Properties predicted by machine learning (not simulated directly).

| Crystal | Space group | Case | Functional | Remark | Result |
|---|---|---|---|---|---|
| C5O25P6 | R-3 | N_C defect, growth conditions giving the lowest defect formation energy | ML-r2SCAN with HSE06 band edges | further charges may be stable | formation energy with Fermi level in mid gap 2.96 eV |
| NbO5As | P4/n | N_O defect, growth conditions giving the lowest defect formation energy | ML-r2SCAN with HSE06 band edges | further charges may be stable | formation energy with Fermi level in mid gap 4.14 eV |
| Ba6SrZrB6O18 | R-3 | Ga_Zr defect, growth conditions giving the lowest defect formation energy | ML-r2SCAN with HSE06 band edges | further charges may be stable | formation energy with Fermi level in mid gap -1.10 eV |
| Ba3Ir2H12 | P-3m1 | interstitial Li, in the growth that favours it most | ML-r2SCAN with HSE06 band edges | further charges may be stable | formation energy with Fermi level in mid gap -0.15 eV |
| Bi3AcSe6 | P2_1/m | V_Se defect, growth conditions giving the lowest defect formation energy | ML-r2SCAN+rVV10 with HSE06 band edges | further charges may be stable | formation energy with Fermi level in mid gap 0.87 eV |
| Li2CN2 | I4/mmm | Mg on Li's site, in the growth that favours it most | ML-r2SCAN with HSE06 band edges | further charges may be stable | formation energy with Fermi level in mid gap 0.68 eV |
| La10Se19 | P4_2/n | Sb_Se defect, growth conditions giving the lowest defect formation energy | ML-r2SCAN+rVV10 with HSE06 band edges | further charges may be stable | formation energy with Fermi level in mid gap 0.76 eV |
| Ca6InN5 | P63/mcm | interstitial N, in the growth that favours it most | ML-r2SCAN with HSE06 band edges | further charges may be stable | formation energy with Fermi level in mid gap 1.15 eV |
| SnRu2Se2S2 | Pca21 | Ru vacancy, in the growth that favours it most | ML-r2SCAN+rVV10 with HSE06 band edges | further charges may be stable | formation energy with Fermi level in mid gap 1.60 eV |
| InSiP3 | Pnma | In vacancy, in the growth that favours it most | ML-r2SCAN with HSE06 band edges | further charges may be stable | formation energy with Fermi level in mid gap 1.32 eV |
| RbNb2PS10 | Pc | Rb vacancy, in the growth that favours it most | ML-r2SCAN+rVV10 with HSE06 band edges | further charges may be stable | formation energy with Fermi level in mid gap 0.15 eV |
| cobalt triarsenide (CoAs3) | Im-3 | H_i defect | an ML model of the study of a defect (r2SCAN, against HSE06's band edges) | further charges may be stable | defect's formation energy in mid-gap, under the growth that favours it 1.45 eV |
| germanium (Ge) | Fd-3m | W_Ge defect | an ML model of the study of a defect (r2SCAN, against HSE06's band edges) | further charges may be stable | defect's formation energy in mid-gap, under the growth that favours it 3.83 eV |
| gallium monoarsenide (GaAs) | P6_3mc | Mg_Ga defect, growth conditions giving the lowest defect formation energy | ML-r2SCAN with HSE06 band edges | further charges may be stable | formation energy with Fermi level in mid gap 0.21 eV |
| Mn2SnS6 | C2/m | S vacancy, in the growth that favours it most | ML-r2SCAN+rVV10 with HSE06 band edges | further charges may be stable | formation energy with Fermi level in mid gap 1.26 eV |
| TiBe3S5 | I4/mcm | Br_S defect, growth conditions giving the lowest defect formation energy | ML-r2SCAN+rVV10 with HSE06 band edges | further charges may be stable | formation energy with Fermi level in mid gap 0.54 eV |
| CaBaS2 | Pna21 | Ba vacancy, in the growth that favours it most | ML-r2SCAN+rVV10 with HSE06 band edges | further charges may be stable | formation energy with Fermi level in mid gap 1.60 eV |
| Cu2HgSiSe4 | Pmn21 | P on Si's site, in the growth that favours it most | ML-r2SCAN with HSE06 band edges | further charges may be stable | formation energy with Fermi level in mid gap 1.07 eV |
| C3H6O2 | P2_1/c | H_i defect, growth conditions giving the lowest defect formation energy | ML-r2SCAN with HSE06 band edges | further charges may be stable | formation energy with Fermi level in mid gap 1.79 eV |
| MgHgSe2 | P3m1 | Li on Hg's site, in the growth that favours it most | ML-r2SCAN+rVV10 with HSE06 band edges | further charges may be stable | formation energy with Fermi level in mid gap 0.31 eV |
| Ga4SrS7 | Pc | S vacancy, in the growth that favours it most | ML-r2SCAN with HSE06 band edges | further charges may be stable | formation energy with Fermi level in mid gap 1.06 eV |
| Cu2SiSeO2 | Imm2 | Cu_Si defect, growth conditions giving the lowest defect formation energy | ML-r2SCAN with HSE06 band edges | further charges may be stable | formation energy with Fermi level in mid gap 1.68 eV |
| boron monophosphide (BP) | F-43m | Ga_P defect, growth conditions giving the lowest defect formation energy | ML-r2SCAN with HSE06 band edges | further charges may be stable | formation energy with Fermi level in mid gap 2.94 eV |
| GaMg2AgS4 | I-42m | H_i defect, growth conditions giving the lowest defect formation energy | ML-r2SCAN with HSE06 band edges | further charges may be stable | formation energy with Fermi level in mid gap 1.63 eV |
| ZnSrSe2 | P-4m2 | Sr_Zn defect, growth conditions giving the lowest defect formation energy | ML-r2SCAN+rVV10 with HSE06 band edges | further charges may be stable | formation energy with Fermi level in mid gap 0.90 eV |
| TaO2 | Fdd2 | interstitial O, in the growth that favours it most | ML-r2SCAN with HSE06 band edges | further charges may be stable | formation energy with Fermi level in mid gap 1.81 eV |
| SnPtSe | Pca2_1 | As_Se defect, growth conditions giving the lowest defect formation energy | ML-r2SCAN with HSE06 band edges | further charges may be stable | formation energy with Fermi level in mid gap 0.60 eV |
| MgCu2SiTe3Se | Cm | V_Cu defect, growth conditions giving the lowest defect formation energy | ML-r2SCAN+rVV10 with HSE06 band edges | further charges may be stable | formation energy with Fermi level in mid gap -0.13 eV |
| LuTaO4 | C2/c | interstitial H | an ML model of the study of a defect (r2SCAN, against HSE06's band edges) | further charges may be stable | defect's formation energy in mid-gap, under the growth that favours it 1.04 eV |
| Sc2Se3 | C2/m | I on Se's site, in the growth that favours it most | ML-r2SCAN with HSE06 band edges | further charges may be stable | formation energy with Fermi level in mid gap 0.10 eV |
| beta-aluminium trifluoride | - | H_i defect | an ML model of the study of a defect (r2SCAN, against HSE06's band edges) | further charges may be stable | defect's formation energy in mid-gap, under the growth that favours it 1.89 eV |
| kesterite SnBeCu2Se4 | - | Sb_Sn defect, growth conditions giving the lowest defect formation energy | ML-r2SCAN with HSE06 band edges | further charges may be stable | formation energy with Fermi level in mid gap 0.81 eV |